Machine-learning estimates, not calculations

Calculations on P6/mmm CoSn(0001) on Fm-3m Co2MnAl(111) with ML-predicted r²SCAN+rVV10 yield a work of interfacial separation of 4.36 J/m^2.

With ML-predicted r²SCAN+rVV10, we obtain for P63/mcm Hf5Al3N(10-10) on Pm-3m MgAg(110) a work of interfacial separation of 2.66 J/m^2.

With ML-predicted r²SCAN+rVV10, we obtain for cubic HfO2(111) on orthorhombic CaSO4(001) a work of interfacial separation of 0.78 J/m^2.

With ML-predicted r²SCAN+rVV10, we obtain for tetragonal Nb3B2(110) on cubic GaN(110) (remark: this method failed a lab check: work of separation) a work of interfacial separation of 3.82 J/m^2.

With ML-predicted r²SCAN+rVV10, we obtain for Ce(001) on Si-ended Ti3SiC2(0001) (312 MAX structure) (remark: this method has passed no lab check, and failed one on pairs that react) a work of separation (WoS) of 3.42 J/m^2.

Calculations on Pnma SrNbO3(101) on Fd-3m C(100) with ML-predicted r²SCAN+rVV10 (remark: this method failed a lab check: work of separation) yield a work of interfacial separation of 3.8 J/m^2.

With ML-predicted r²SCAN+rVV10, we obtain for hexagonal NbAu2(11-20) on orthorhombic NiGe(101) a work of interfacial separation of 3.34 J/m^2.

With ML-predicted r²SCAN+rVV10, we obtain for Fm-3m TaC(100) on P21 HfZrO4(001) [ferroelectric hafnia (100)] (remark: this method failed a lab check: work of separation) a work of interfacial separation of 2.06 J/m^2.

Calculations on TaN(11-20) [P-6m2] on tetragonal LaOCl(001) with ML-predicted r²SCAN+rVV10 (remark: this method failed a lab check: work of separation) yield a work of interfacial separation of 0.71 J/m^2.

Calculations on Ce(111) on TiSi2(001) (C54 structure) with ML-predicted r²SCAN+rVV10 (remark: this method has passed no lab check, and failed one on pairs that react) yield a work of separation (WoS) of 2.75 J/m^2.

Calculations on P63/mmc BN(0001) on I4/mmm PbF4(001) with ML-predicted r²SCAN+rVV10 yield a work of interfacial separation of 0.42 J/m^2.

Calculations on Cmcm Y3Ge4(001) on Pmc21 AlGaN2(100) [wurtzite (11-20)] with ML-predicted r²SCAN+rVV10 (remark: this method failed a lab check: work of separation) yield a work of interfacial separation of 2 J/m^2.